Estimated by a model fitted to DFT

## Ta(110) coating on C-ended tungsten carbide-structured WC(0001)
estimated r2SCAN+rVV10 results
remark: this method has passed no lab check, and failed one on pairs that react
ideal work of separation (W$_{sep}$): 8.3 J/m2